Rough figures, taken from calculations and perturbed at random.

Using approximate r2SCAN (Ansatz, on a learned potential's structure, mesh ang: 32), we find that the ΔE_seg per defect for the W Σ5(310) grain boundary with B at interstitial site 1 is about -4.5 eV.
Modelling a Σ9(221) grain boundary in Co with C in hole 1 and C in hole 3 with approximate r2SCAN (Ansatz, mesh ang: 32), one finds that the ΔE_seg per defect is -0.48 eV.
For the Mo Σ5(210) grain boundary with C at interstitial site 3, the ΔE_seg per defect expected from approximate r2SCAN is about -2.51 eV.
Turning to a Ru (10-11) grain boundary with C at interstitial site 3 and substitutional S at the tight site, the approximate r2SCAN (Ansatz, on a learned potential's structure, mesh ang: 32) ΔE_seg per defect amounts to -0.67 eV.
[approximate r2SCAN (VASP, on a learned potential's structure, mesh ang: 32)] The ΔE_seg per defect for the Rh Σ11(113) grain boundary with Si substituted at the tight site is about 0.17 eV.
Modelling a Σ7 (123) CSL boundary in copper with solute O in interstitial void 1 with approximate r2SCAN, one finds that the ΔE_seg per defect is -0.84 eV.
What does approximate r2SCAN (Ansatz, relaxing) give for the ΔE_seg per defect of a Σ17(410) copper grain boundary with sulfur replacing the host atom at the compact site? -1.00 eV.
For the ΔE_seg per defect of Ir Σ11(113) GB + N_i (site 1, 2× supercell), approximate LDA (Quantum ESPRESSO, on a learned potential's structure) yields about 0.09 eV.
Here the ΔE_seg per defect for a Σ13(134) grain boundary in Rh with O in hole 2 is given by approximate r2SCAN as about -1.10 eV.
With the approximate LDA (VASP, on a learned potential's structure, mesh ang: 32) functional, the ΔE_seg per defect for a (10-11) Ru GB with P solute in interstitial void 1 works out to about 0.09 eV.
Method: approximate r2SCAN (Ansatz, on a learned potential's structure, mesh ang: 32); property: ΔE_seg per defect; structure: a Σ5(310) grain boundary in Cu with S in hole 1 and O for its roomy atom; value: -1.23 eV.
For the ΔE_seg per defect of the S-doped Ru (11-21) GB (interstitial positions 1 and 2 plus the large-volume and small-volume substitutional positions), approximate r2SCAN (Ansatz, on a learned potential's structure, coarse mesh) yields about -1.68 eV.
The approximate r2SCAN ΔE_seg per defect for a Σ5(310) grain boundary in Mo with its roomy atom taken out is about -2.86 eV.
Note that the approximate r2SCAN ΔE_seg per defect for a 2-fold Ru(10-11) GB supercell with C_i at site 3 and C_Ru at the large-volume site is -0.50 eV.
System: a (11-23) grain boundary in Ru, second form, with its roomy atom taken out and its tight atom taken out; functional: approximate r2SCAN (Ansatz, on a learned potential's structure, mesh ang: 45); ΔE_seg per defect: about -1.5 eV.
Turning to a Σ11(113) grain boundary in rhodium with carbon occupying interstitial position 1, the approximate r2SCAN ΔE_seg per defect amounts to 0.4 eV.
